Machine-learning estimates for possibly hypothetical materials.

At the ML-r2SCAN with HSE06's shift level, amorphous Ga59Y32B9 oxide (remark: a learned potential made the glass; this method failed a lab check) shows a predicted Tauc gap of 4.29 eV. According to ML-r2SCAN with HSE06 band edges, CuAl2 on H-terminated diamond(110) (remark: this method failed a lab check) has an electron barrier of 4.91 eV. At the ML-r2SCAN level, the (1 2 $\bar{1}$) facet of Ti$_6$Fe$_4$Co$_4$Si$_7$Ir$_8$ (space group No. 6) shows a surface energy of 2.30 J/m2. According to ML-r2SCAN, Nb$_2$Cr$_9$FeRh$_9$ (space group No. 123) has a formation energy of -0.18 eV/atom. According to ML-r2SCAN+rVV10, BiTeO$_4$(OH) in bilayer form (remark: this method failed a lab check) has a work of separation of 0.431 J/m². At the ML-r2SCAN level, the (1 1 1) facet of Hf$_3$Zr$_7$Si$_{14}$Rh$_6$ (space group No. 229) shows a work function of 4.34 eV. According to ML-r2SCAN+rVV10 with HSE06 band edges, the tetragonal InGaP$_2$ (001) [zincblende (100)]/trigonal SiO$_2$ (10$\bar{1}$0) interface has a valence offset (film less substrate) of 3.29 eV. At the ML-r2SCAN+rVV10 level, a-Ta-Al-Ti-O (cation ratio Ta:Al:Ti = 57:28:15) (remark: a learned potential made the glass) shows a Young's modulus of 103 GPa. At the ML-r2SCAN+rVV10 with HSE06 band edges level, the tetragonal WO$_3$ (001)/tetragonal CuInSe$_2$ (110) interface, fit 2 shows a valence offset (film less substrate) of -2.06 eV. According to ML-r2SCAN, NaBaP$_3$O$_9$·3H$_2$O (space group No. 2) has a formation energy of -2.01 eV/atom. According to ML-RPBE, the (0 0 1) facet of Ba$_2$PdPt$_4$As$_3$ (space group No. 115) has an adsorption energy of H by RPBE of -0.03 eV. At the ML-r2SCAN with HSE06 band edges level, a selenium antisite on the gallium site in chalcopyrite lithium selenogallate (remark: further charges may be stable) shows a transition level above valence band (+1/0) of 1.12 eV. According to ML-r2SCAN+rVV10, amorphous boron-carbon (22 at.% B and 78 at.% C, 3.440 g/cm3) (remark: a learned potential made the glass) has a formation energy of 0.56 eV/atom. At the ML-r2SCAN level, LaRuSb$_2$ (space group No. 129) shows a resistivity at 300 K of 43.5 μΩ cm. At the ML-r2SCAN+rVV10 level, the Ti$_2$CCl$_2$–1L-HfSe$_2$ interface shows a unrelaxed work of separation of 0.24 J/m². At the ML model of a dielectric-dependent hybrid+SOC level, β-(Al$_x$Ga$_{1-x}$)$_2$O$_3$ (x = 0.375)/β-Al$_{1.5}$In$_{0.25}$Ga$_{0.25}$O$_3$, pseudomorphic on β-Al$_{1.5}$In$_{0.5}$O$_3$($\bar{2}$01) (remark: this method failed a lab check) shows an electron barrier from the first layer into the second of 0.45 eV. According to an ML model of a learned potential, a-Ta-Si-Sc-O (cation ratio Ta:Si:Sc = 45:42:13) has a density of 4.66 g/cm³. According to ML-r2SCAN, Pd$_3$RuS$_8$ (space group No. 166) has a predicted band gap of 0.00 eV. According to ML-r2SCAN+U, SrZn$_3$Fe$_2$As$_2$O$_{12}$ (space group No. 25) has an electron effective mass of 9.8 m_e. At the ML-r2SCAN level, amorphous Mo79Al21 (remark: a learned potential made the glass) shows a formation energy of 0.15 eV/atom. According to ML-r2SCAN+rVV10, a-La-Ge-Ta-Bi-O (cation ratio La:Ge:Ta:Bi = 43:24:18:15) (remark: a learned potential made the glass) has a density of 6.62 g/cm³. At the ML-r2SCAN level, RhHg$_2$In$_4$Pb$_2$ (space group No. 12) shows a bulk modulus of 49.6 GPa. At the ML-r2SCAN+rVV10 level, RbGa$_3$Te$_4$ (space group No. 8) (remark: without LO-TO splitting) shows a highest zone-center phonon of 254 cm-1. At the ML-r2SCAN+rVV10 level, amorphous germanium-silicon-tellurium (32 at.% Ge, 23 at.% Si and 45 at.% Te) (remark: a learned potential made the glass) shows a density of 4.81 g/cm³.